Formula & Symmetry & System & Method & Remark & Result \\
\hline
LiCu₇Cr₈O₁₆ & P1 & (1̄ 2 2) face & ML-r²SCAN & - & surface energy 1.16 J/m2 \\
HfZn₂CuNi₁₂ & Pmm2 & - & ML-r²SCAN & - & plasma frequency 3.48 eV \\
BaMn₂As₂ & P3̄m1 & evaluated at temperature T = 300 K & ML-r²SCAN & - & isotopically pure lattice thermal conductivity 6.1 W/(m K) \\
Rb2Th2SiB8O19 & C2/c & - & ML-r²SCAN & - & estimated band gap 5.62 eV \\
Ti₅RhZn₄ & P4/mmm & - & ML-r²SCAN & - & plasma frequency 2.65 eV \\
Ti₃MoC₄ & I4/mmm & (0 0 1) face & ML-r²SCAN & - & adsorption energy of H2O by r2SCAN -0.44 eV \\
Ba₄PtCuZn₂ & P6̄m2 & - & ML-r2SCAN+rVV10 & - & estimated band gap 0.00 eV \\
Nb3Ag on amorphous SiO2 & - & - & ML-r²SCAN & a learned potential made the glass & unrelaxed work of separation 0.90 J/m² \\